These calculated values have been blurred a little, so none is exact.

The entry for Hf migration by the interstitial mechanism in InGaZnO4 (P2/m, ordered crystalline, charge +4) (remark: In r2SCAN a form with the displaced host atom further from the guest, or the host further rearranged, lies up to 0.9 eV below the lowest compact form) records the approximate DFT (r2SCAN) upper-bound estimate of the (0 0 1) in-plane migration energy barrier as 1.8 eV.
Based on approximate DFT (r2SCAN), the upper limit of the migration energy for three-dimensional diffusion for migration of the Ca_Be–V_Be pair in wurtzite beryllia (P6₃mc, No. 186, q = -2) is estimated at 2.7 eV.
Density functional theory with approximate DFT (r2SCAN) puts the upper-bound estimate of the (0 0 1) in-plane migration energy barrier for Ge migration by the interstitial mechanism in InGaZnO4 (P2/m, ordered crystalline, charge +4) (remark: In r2SCAN a form with the displaced host atom further from the guest, or the host further rearranged, lies up to 0.9 eV below the lowest compact form) at about 2.3 eV.
The upper limit of the migration energy for three-dimensional diffusion for Ru interstitial migration in wurtzite gallium(III) nitride (P6₃mc, No. 186, q = +2) (remark: At the highest saddle the closed shell isn't the lowest electronic state; If the spin changes on the way, to 2 unpaired electrons, the barrier in r2SCAN could be as low as 2.25 eV; If the spin changes on the way, to 2 unpaired electrons, the barrier in HSE06 could be as low as 2.46 eV), according to approximate DFT (r2SCAN), is about 3.28 eV.
With exchange and correlation described by approximate DFT (r2SCAN), the upper limit of the migration energy for three-dimensional diffusion for migration of the Y_Al–V_Al pair in θ-aluminium oxide (C2/m, No. 12, q = -3) is 3.80 eV.
For the upper limit of the migration energy for three-dimensional diffusion for N interstitial migration in bulk 2H-tungsten(IV) selenide (P6₃/mmc, No. 194, q = -1), the approximate DFT (r2SCAN) value is 4.04 eV.
If approximate DFT (r2SCAN) is used for migration of the Y_Hf–V_Hf pair in polar orthorhombic hafnium dioxide (Pca2₁, No. 29, q = -5) (remark: The r2SCAN search in the smaller supercell gave a path whose top lies 0.7 eV above this path's highest saddle in that same cell; The guest and the vacancy have formal charges of one sign, so they may repel, and be kept together only by the definition), the resulting upper limit of the migration energy for three-dimensional diffusion is about 4.3 eV.
Within approximate DFT (r2SCAN), the upper limit of the migration energy for three-dimensional diffusion for migration of the Ca_Y–V_Y pair in rhombohedral yttrium oxide fluoride (R3̄m, No. 166, q = -4) (remark: The guest and the vacancy have formal charges of one sign, so they may repel, and be kept together only by the definition) comes to about 4.03 eV.
